Estimates, from a fitted model

A: TbBrO has an ML-estimated modulus of rigidity of 29 GPa.